Task: estimate the ML-r2SCAN result for InPdY2 [P4/mmm, #123].
Answer: resistivity times mean free path along best axis 14.4 ×10⁻¹⁶ Ω m²

Q: What does ML-r2SCAN give for LaNi8Sr2Y [R3m, #160]?
A: The resistivity times mean free path along best axis is 19.2 ×10⁻¹⁶ Ω m².

Task: estimate the ML-r²SCAN+rVV10 result for CaCe2Na3S6 [C2/m, #12].
Answer: resistivity times mean free path along best axis 136 ×10⁻¹⁶ Ω m²

Q: What does ML-r2SCAN give for GeIr2Mn2Nb4Pd [I4/mmm, #139]?
A: The resistivity times mean free path along best axis is 15.4 ×10⁻¹⁶ Ω m².

Task: estimate the ML-r2SCAN result for Ca2Er4Ag4Ge3Au2 [Amm2].
Answer: resistivity times mean free path along best axis 23.8 ×10⁻¹⁶ Ω m²

Q: What does ML-r²SCAN+rVV10 give for Mn2Te3 [C2/m]?
A: The resistivity times mean free path along best axis is 27.6 ×10⁻¹⁶ Ω m².

Task: estimate the ML-r2SCAN result for Ag2Ca3Mg2Sc3Y30 [P1, #1].
Answer: resistivity times mean free path along best axis 42.8 ×10⁻¹⁶ Ω m²

Task: estimate the ML-r2SCAN result for In2La3N [P31m, #157].
Answer: resistivity times mean free path along best axis 31.4 ×10⁻¹⁶ Ω m²

Q: What does ML-r2SCAN give for Ti3TaNb4 [Immm]?
A: The resistivity times mean free path along best axis is 6.01 ×10⁻¹⁶ Ω m².

Task: estimate the ML-r2SCAN result for ScPdNi6 [P4/mmm].
Answer: resistivity times mean free path along best axis 9.6 ×10⁻¹⁶ Ω m²

Q: What does ML-r2SCAN give for Zr3Ti2TaN6 [C2/m]?
A: The resistivity times mean free path along best axis is 7.0 ×10⁻¹⁶ Ω m².

Q: What does ML-r2SCAN give for Sr2NiCo3Ga4 [P-4m2]?
A: The resistivity times mean free path along best axis is 21.6 ×10⁻¹⁶ Ω m².

Task: estimate the ML-r2SCAN result for GaS4Y5 [I4/m, #87].
Answer: resistivity times mean free path along best axis 20.1 ×10⁻¹⁶ Ω m²

Task: estimate the ML-r2SCAN result for B8Fe5Ru15Si4Ta8 [R-3m, #166].
Answer: resistivity times mean free path along best axis 27.2 ×10⁻¹⁶ Ω m²

Q: What does ML-r2SCAN give for Fe2Ge2Sr [P4/nmm, #129]?
A: The resistivity times mean free path along best axis is 22.4 ×10⁻¹⁶ Ω m².

Task: estimate the ML-r2SCAN result for Ga3Ge12La2Pt9Sr4 [P-4m2, #115].
Answer: resistivity times mean free path along best axis 14.3 ×10⁻¹⁶ Ω m²